These notes report only estimates from a machine-learned model of what the named methods would give, not calculations or measurements. Some random noise has been added.

For the interface segregation energy for Sb at a site normally held by Si where Ir2Si meets Si(111) (remark: an idealized interface), the ML-r2SCAN value is -1.4 eV.
When a film of Ir(001) on NaF(001) (rock salt structure) with Zr at 1/2 monolayer coverage at the interface (remark: this method failed a lab check: a work of adhesion's change between two substrates) is treated with ML-r2SCAN+rVV10, the interfacial work of separation is 1.0 J/m².
The short answer is that the ML-r2SCAN interfacial work of separation (both surfaces relaxed, impurity retained by the one that binds it more strongly) for rutile-type IrO2(110) coated with Pd(111), with 12.5 atoms of F per square nanometre at the boundary (remark: not checked against measurements) is 1.5 J/m².
The table lists the ML-HSE06 pair dissociation energy (energy needed to split the neutral pair into isolated neutral defects) for an extra Fe atom between lattice sites and a single Ni atom replacing Ge on neighbouring sites in germanium as 1.4 eV.
Note on Ga on the Ge sublattice at an interface site in the Er3Si5/Ge(001) stack (remark: an idealized interface): interfacial segregation energy with ML-r2SCAN is -1.2 eV.
With ML-HSE06, the pairing energy (isolated neutral defects minus neutral pair, positive if bound) for one Bi atom in place of a host O atom paired with Br at a site normally held by O at nearest-neighbour distance in Ga2O3 (C2/m) is -0.02 eV.
The ML-r2SCAN functional places the work of separation for an interface holding 1.0e15 P atoms per square centimetre between Cu(001) and Sr-ended SrMoO3(001) (cubic perovskite structure) (remark: not checked against measurements) at 1.0 J/m2.
The ML-r2SCAN work of separation (relaxed separated slabs minus the joined interface, per unit area, with the impurity on its preferred side) for Cu(001) deposited over 0.17 ML of Cl on TiC(110) (rock salt structure) (remark: not checked against measurements) is 2.47 J/m².
Note on one Na atom in an interstitial position at the plane of contact between Zr5Ge3 and SiGe(001) (remark: an idealized interface): best-site segregation energy (interface minus semiconductor interior) with ML-r2SCAN is -1.2 eV.
The trap binding energy (last interstitial only, all species neutral, positive if trapped) that ML-HSE06 assigns to the Pt_i defect attached to the dopant-decorated vacancy Bi3V in Si is 1.28 eV.
For the In-on-Si substitution in the interfacial region of ScAl3 (Cu3Au type)/Si(110) (remark: an idealized interface), the ML-r2SCAN dopant segregation energy (positive if the dopant prefers the semiconductor interior to every interface site) is about -1.3 eV.
